Estimated by a model fitted to DFT

Compound, Symmetry, Case, Theory, Remark, Result
polar orthorhombic HfO2, -, La_Hf-Si_O complex, ML-estimated HSE06, -, binding energy (positive if they attract) (Fermi level at the host's own trapped hole's level) 0.85 eV
α-Al2O3, -, nearest-neighbour pair of the I-on-O substitution and N substituting for O, estimated HSE06, shallow levels aren't counted, ε(+2/+1) − E_V 1.61 eV
3C-SiC, F-43m, B_C substitutional defect as a nearest neighbour of F at an interstitial site, surrogate HSE06, shallow levels aren't counted, ε(0/-1) − E_V 1.94 eV